Machine-learning estimates for materials that may not exist.

- junction between aluminum antimonide and aluminum arsenide, coherently strained to (001)-oriented InAs: ML-HSE06 + spin-orbit coupling (remark: this method failed a lab check) valence band offset of the first layer with respect to the second layer 0.5 eV
- junction between indium arsenide and Al<sub>x</sub>Ga<sub>1−x</sub>Sb (x = 0.6875), coherently strained to (110)-oriented GaAs: ML-HSE06 + spin-orbit coupling (remark: this method failed a lab check) valence band offset of the first layer with respect to the second layer -0.5 eV
- Al0.0625Ga0.9375As/In0.0625Ga0.9375As on AlP0.625Sb0.375(001): ML-HSE06 + spin-orbit coupling (remark: this method failed a lab check) valence band offset of the first layer with respect to the second layer 0.0 eV
- junction between Si<sub>1−x</sub>Ge<sub>x</sub> (x = 0.90625) and Si<sub>1−x</sub>Ge<sub>x</sub> (x = 0.8125), coherently strained to (001)-oriented Ge: ML-HSE06 + spin-orbit coupling (remark: this method failed a lab check) valence band offset of the first layer with respect to the second layer 0.1 eV